Q: What does ML-HSE06 with spin–orbit coupling give for In0.75Al0.25As0.875Sb0.125/In0.875Al0.125As0.75Sb0.25 on In0.75Al0.25As(001) (remark: this method failed a lab check)?
A: The conduction band step from In0.75Al0.25As0.875Sb0.125 to In0.875Al0.125As0.75Sb0.25 is -0.10 eV.

Task: estimate the ML-r²SCAN+rVV10 result for a NdSe(100)/SrMg2N2(10-11) stack, coincidence cell 2 (remark: this method failed a lab check).
Answer: work of separation W_sep 0.62 J/m2

Task: estimate the ML-r2SCAN result for Y20Si34N46 glass (remark: a learned potential made the glass).
Answer: energy of formation -1.47 eV atom⁻¹

Q: What does ML-r²SCAN+rVV10 give for (ZrO2)0.78(Ga2O3)0.22 glass (remark: a learned potential made the glass)?
A: The volumetric mass density is 5.38 g/cm3.

Task: estimate the ML-r²SCAN+U and HSE06 result for zinc rhodate (Fd-3m).
Answer: high-frequency dielectric constant ε_∞ 5.83

Task: estimate the ML-r2SCAN result for In3Ni3SnBi2 intermetallic (Pmmm).
Answer: bulk modulus 82 GPa

Q: What does ML-r2SCAN give for the (0001) surface of ZnGeO3 (R-3)?
A: The ionisation energy is 6.68 eV.

Q: What does ML-r²SCAN with HSE06 band edges give for Cu2As/CdTe(110) (remark: this method failed a lab check)?
A: The n-type Schottky barrier is 0.31 eV.

Q: What does ML-r²SCAN+rVV10 give for (HfO2)0.5(PbO)0.24(GeO2)0.17(MgO)0.09 glass (remark: a learned potential made the glass)?
A: The volumetric mass density is 7.91 g/cm3.

Q: What does ML-r²SCAN+rVV10 give for Mg0.7B0.3O0.865N0.19 glass (remark: a learned potential made the glass)?
A: The energy of formation is -2.48 eV atom⁻¹.

Task: estimate the ML model of a learned potential result for amorphous Y48Si28La24 oxide.
Answer: volumetric mass density 4.84 g/cm3

Q: What does ML-r²SCAN+rVV10 give for the Ga2SiTe (110) surface (I-42d)?
A: The ionisation energy is 4.99 eV.

Task: estimate the ML-r²SCAN with HSE06 band edges result for TiAl2/4H-SiC(000-1) (remark: this method failed a lab check).
Answer: n-type Schottky barrier 1.65 eV

Task: estimate the ML-r²SCAN+rVV10 with HSE06 band edges result for single-layer PtSe2 on a Re(0001) electrode (remark: this method failed a lab check).
Answer: n-type Schottky barrier 1.05 eV

Task: estimate the ML-r²SCAN+rVV10 result for HgFrBr2F (P21/m).
Answer: average electron effective mass 0.47 m_0

Task: estimate the ML-r2SCAN result for TaGe2SbAs2 (C2/m).
Answer: bulk modulus 86 GPa

Q: What does ML-r2SCAN give for the (111) surface plane of manganoquadratite (MnAgAsS3)?
A: The ionisation energy is 5.29 eV.

Task: estimate the ML-r2SCAN result for Ti2Sr2TeO9 (P-1) (remark: without LO-TO splitting).
Answer: ω_max(Γ) 811 cm⁻¹

Q: What does ML-r2SCAN give for BaRhIr intermetallic (Imma)?
A: The bulk modulus is 125 GPa.

Task: estimate the ML-r²SCAN+rVV10 result for a W2B(211)/CuAu(110) stack (remark: this method failed a lab check).
Answer: work of separation W_sep 3.55 J/m2

Q: What does ML-r2SCAN give for CaLaPt2Zn4 intermetallic (P63mc)?
A: The intraband plasma frequency is 4.14 eV.

Task: estimate the ML-r²SCAN with HSE06's shift result for (Al2O3)0.45(B2O3)0.217(TiO2)0.333 glass (remark: a learned potential made the glass; this method failed a lab check).
Answer: predicted Tauc band gap 4.32 eV

Task: estimate the ML-r²SCAN+rVV10 result for Pb(001) on a Pd2Si(10−11) (Fe2P structure) substrate (remark: this method failed a lab check).
Answer: work of separation W_sep 1.55 J/m2

Task: estimate the ML-r2SCAN result for the (210) surface of CaBeP2O7 (P-1) (from the bulk band edges).
Answer: ionisation energy 8.15 eV

Q: What does ML-r²SCAN+rVV10 give for Al13Sn3Sb57Se27 glass (remark: a learned potential made the glass)?
A: The energy of formation is -0.20 eV atom⁻¹.

Q: What does ML-HSE06 give for BaN3Mg (P63/mmc) (remark: without LO-TO splitting)?
A: The ω_max(Γ) is 1739 cm⁻¹.

Task: estimate the ML-HSE06 result for CdSr2RuO5 (Immm).
Answer: predicted bandgap energy 0.56 eV

Task: estimate the ML-r2SCAN result for the strontium neodymium scandium oxide SrNdScO5 (P63cm) (at 300 kelvin).
Answer: κ_lat without phonon-isotope scattering 4.8 W m-1 K-1

Q: What does ML-r²SCAN+rVV10 give for monolayer SnO on Nb(110)?
A: The unrelaxed work of adhesion is 1.57 J/m2.

Task: estimate the ML-r2SCAN result for amorphous S30Si62Te8 (remark: a learned potential made the glass).
Answer: dielectric constant κ (static) 10.0

Q: What does ML-r2SCAN give for the sodium molybdenum selenide Na4MoSe5 (P-1) (remark: without LO-TO splitting)?
A: The ω_max(Γ) is 293 cm⁻¹.

Task: estimate the ML-r2SCAN result for NiSO3 (Pnma).
Answer: formation energy per atom -1.23 eV atom⁻¹